A machine-learned model estimated all of the following values to approximate the stated functional; they are not calculations or measurements. Some random noise has been added.

We report the ML-HSE06 binding energy (positive if they attract) (between neutral defects) for Fe on Ge's site next to In on Ge's site in diamond-cubic Ge (Fd-3m) as about 0.2 eV.
System: a layer of RuAl(110) on a substrate of W-terminated WC(0001) with 4.8 C atoms per square nanometre sandwiched between them (remark: not checked against measurements); functional: ML-r2SCAN; interfacial work of separation: 4.4 J/m².
ML-HSE06 E$_{bind}$ for neutral pair from neutral constituents (energy released on pairing) for a nearest-neighbor Ru$_\text{Si}$–Cr$_\text{Ge}$ pair in zinc-blende Si$_{0.5}$Ge$_{0.5}$ (F$\bar{4}$3m, no. 216, an ordered alloy): 1.65 eV.
Property: binding energy (drop in energy from two distant neutral defects to one neutral pair); system: the product of the F adatom falling into the Mo vacancy in monolayer MoS2; ML-HSE06 value: 1.63 eV.
The table lists the ML-HSE06 pair binding energy (neutral defects, positive if bound) for a nearest-neighbor Sc(W)–C(Se) pair in 2H-tungsten diselenide as 0.8 eV.
Our ML-HSE06 estimate of the pairing energy (neutral defects, positive = bound) for a complex of Li replacing Si and C replacing Si in zincblende SiGe (long-range-ordered alloy) is 0.1 eV.
The ML-r2SCAN result for the energy of segregation (dopant at the optimal interface site minus dopant in the semiconductor) of interstitial Hf at an interface site in the a-Tb2O3/Si(100) stack (remark: an idealized interface; a learned potential made the glass) is about -4.9 eV.
Property: association energy for neutral defects (isolated defects minus complex); system: Ag on Ge's site next to N on Ge's site in diamond-cubic Ge (Fd-3m); ML-HSE06 value: 2.0 eV.
